Estimates for ideal, clean interfaces

1. SiS<sub>2</sub>(010) deposited on SrSnO<sub>3</sub>(010): ML-estimated r2SCAN+rVV10 work of separation W<sub>sep</sub> 0.3 J/m²
2. Au(100) deposited on WSe<sub>2</sub>(0001): ML-estimated r2SCAN+rVV10 (remark: this method failed a lab check: work of separation) work of separation W<sub>sep</sub> 0.8 J/m²
3. Ni(111) deposited on Ta-terminated TaB<sub>2</sub>(0001): ML-estimated r2SCAN+rVV10 (remark: this method has passed no lab check, and failed one on pairs that react) work of separation W<sub>sep</sub> 5.3 J/m²
4. FeSn(20-21) deposited on Pd<sub>3</sub>Te<sub>2</sub>(110): ML-estimated r2SCAN+rVV10 work of separation W<sub>sep</sub> 2.2 J/m²
5. Pm-3m Rb3AuO(100) on Fm-3m LaN(100): ML-estimated r2SCAN+rVV10 work of separation W<sub>sep</sub> 0.6 J/m²
6. AlTi<sub>4</sub>N<sub>3</sub>(0001) deposited on SrMnO<sub>3</sub>(111): ML-estimated r2SCAN+rVV10 (remark: this method failed a lab check: work of separation) work of separation W<sub>sep</sub> 4.7 J/m²
7. ZnGa<sub>2</sub>Te<sub>4</sub>(001) deposited on InAs(100): ML-estimated r2SCAN+rVV10 work of separation W<sub>sep</sub> 1.5 J/m²
8. Pm-3m LaCd(110) on Fd-3m LiZn(111): ML-estimated r2SCAN+rVV10 work of separation W<sub>sep</sub> 1.4 J/m²
9. Ra(110) deposited on PtSi(101): ML-estimated r2SCAN+rVV10 work of separation W<sub>sep</sub> 2 J/m²
10. Os(0001) deposited on diamond-structured C(001): ML-estimated r2SCAN+rVV10 (remark: this method failed its lab check) work of separation W<sub>sep</sub> 5 J/m²
11. Immm V3B4(110) on Pm-3m ZrRu(100): ML-estimated r2SCAN+rVV10 work of separation W<sub>sep</sub> 4.5 J/m²
12. ZnSb(010) deposited on LaOCl(001): ML-estimated r2SCAN+rVV10 work of separation W<sub>sep</sub> 0.2 J/m²